Machine-learning estimates, not calculations

* 1T-PdTe<sub>2</sub>(0001) on top of rock-salt ThP(100): surrogate r2SCAN+rVV10 interfacial work of separation 1.22 J/m^2
* fcc Cu(110) on top of hcp Tl(10-11): surrogate r2SCAN+rVV10 interfacial work of separation 1.85 J/m^2